Neural-network predictions for real and hypothetical materials

SrGe in Cmcm
functional: ML-r2SCAN meta-GGA
ε2^inter(0.5 eV): 9

In2Rh3PtSi4 in P-4m2, No. 115
functional: ML-r2SCAN meta-GGA
ε2^inter(0.5 eV): 63

Sc2Nb2C3 in C2/m, No. 12
functional: ML-r2SCAN meta-GGA
ε2^inter(0.5 eV): 37

CaLa3Ni8Ir4Ru6 in P-4m2
functional: ML-r2SCAN meta-GGA
ε2^inter(0.5 eV): 104

Cu2Rh5Au4 in P2/m
functional: ML-r2SCAN meta-GGA
ε2^inter(0.5 eV): 144

YTlAl3 in P3m1, No. 156
functional: ML-r2SCAN meta-GGA
ε2^inter(0.5 eV): 57

Sc6AsS4 in Cmcm, No. 63
functional: ML-r2SCAN meta-GGA
ε2^inter(0.5 eV): 75

TbPtAu in Pnma
functional: ML-r2SCAN meta-GGA
ε2^inter(0.5 eV): 58

Ce5ZnSb5 in Pm, No. 6
functional: ML-r2SCAN+rVV10
ε2^inter(0.5 eV): 17

Ca2Ga3SiPt5 in Pbcm
functional: ML-r2SCAN meta-GGA
ε2^inter(0.5 eV): 76

LaNiPdGe2 in I-4m2
functional: ML-r2SCAN meta-GGA
ε2^inter(0.5 eV): 44

Sr2IrAuIn4 in Pmn21
functional: ML-r2SCAN meta-GGA
ε2^inter(0.5 eV): 60

Mg6RhP2 in P-62m, No. 189
functional: ML-r2SCAN meta-GGA
ε2^inter(0.5 eV): 20

Sr2CuSi3 in Fmmm, No. 69
functional: ML-r2SCAN meta-GGA
ε2^inter(0.5 eV): 17

BaAuAs2 in Cmcm
functional: ML-r2SCAN meta-GGA
ε2^inter(0.5 eV): 23

InMo5S8 in C2/m
functional: ML-r2SCAN meta-GGA
ε2^inter(0.5 eV): 17

BaTi2MnMoPN4 in P4/nmm, No. 129
functional: ML-r2SCAN meta-GGA
ε2^inter(0.5 eV): 18

Y2Pt6PdIr in R-3m
functional: ML-r2SCAN meta-GGA
ε2^inter(0.5 eV): 95

Sr2MnPtZn6 in Fm-3m, No. 225
functional: ML-r2SCAN meta-GGA
ε2^inter(0.5 eV): 22

Ti4Ru2GeSi in P-6m2
functional: ML-r2SCAN meta-GGA
ε2^inter(0.5 eV): 59

Mg2GeTe4 in Fd-3m, No. 227
functional: ML-r2SCAN+rVV10
ε2^inter(0.5 eV): 2.1

La4AuAg in P4/mmm
functional: ML-r2SCAN meta-GGA
ε2^inter(0.5 eV): 50

SrAuSi2 in Pmc21, No. 26
functional: ML-r2SCAN meta-GGA
ε2^inter(0.5 eV): 20

Ca2Sr3Al9 in R-3m, No. 166
functional: ML-r2SCAN meta-GGA
ε2^inter(0.5 eV): 60

Cu4Ge2SbPd2 in R3m, No. 160
functional: ML-r2SCAN meta-GGA
ε2^inter(0.5 eV): 81

CaYGa5Si5Pt4 in Cm, No. 8
functional: ML-r2SCAN meta-GGA
ε2^inter(0.5 eV): 31

Sr2ZnCr3Ni4As8 in P4/m, No. 83
functional: ML-r2SCAN meta-GGA
ε2^inter(0.5 eV): 39

PtCu6Zn2 in C2/m
functional: ML-r2SCAN meta-GGA
ε2^inter(0.5 eV): 85

Sc3Zn in Cmce, No. 64
functional: ML-r2SCAN meta-GGA
ε2^inter(0.5 eV): 55

Nb2Cu3Ga3 in Pmmm
functional: ML-r2SCAN meta-GGA
ε2^inter(0.5 eV): 32

SrHfAsF in P4/nmm, No. 129
functional: ML-r2SCAN meta-GGA
ε2^inter(0.5 eV): 3.8

AlSnSe4 in P-3m1, No. 164
functional: ML-r2SCAN+rVV10
ε2^inter(0.5 eV): 10